Surrogate-model predictions

[estimated r2SCAN+rVV10] rhombohedral barium hexafluorogermanate (10-10)/tetragonal AgYTe₂(001): work of separation = 0.62 J/m²
[estimated r2SCAN+rVV10] tetragonal Nb₅Se₄(100)/tetragonal diplatinum silicide (101): work of separation = 0.89 J/m²
[estimated r2SCAN+rVV10] cubic MgPd(100)/orthorhombic copper monotelluride (001): work of separation = 1.35 J/m²
[estimated r2SCAN+rVV10] face-centered cubic gold(111)/orthorhombic bismuth oxysulfide (110) (remark: this method failed a lab check: work of separation): work of separation = 0.66 J/m²